| crystal | space group | theory | effective mass of holes [m0] |
|---|---|---|---|
| SrTi(CN2)3 | R3 | ML-DFT-r2SCAN | 1.98 |